Estimates, from a fitted model

For each compound: ML-estimated bulk modulus [GPa]; ML-estimated thermal conductivity κ [W m⁻¹ K⁻¹]; ML-estimated heat of formation [eV/atom]; ML-estimated linear thermal expansion coefficient [ppm/K]
Sn(MoO$_4$)$_2$ | 44.0, 3.86, -1.9, 8.5
K$_5$B$_{19}$S$_{31}$ | 19.4, 3.54, -0.69, 19.2
Cr$_{1.72}$In$_{0.28}$O$_3$ | 222, 6.7, -2.3, 7.1
BiCl$_{0.92}$Br$_{0.08}$F$_8$ | 14.3, 0.66, -1.4, 31.9
CdSnTe3 | 26.9, 0.64, -0.32, 13.0
Zn$_{0.99}$Mn$_{0.01}$O | 143, 30.4, -1.8, 4.2
Ba$_{1.2}$Sr$_{1.8}$WTaO$_{8.5}$ | 101, 1.16, -3.1, 10.0
Zr$_{2.86}$N$_{3.61}$O$_{0.39}$ | 219, 5.4, -2.0, 8.3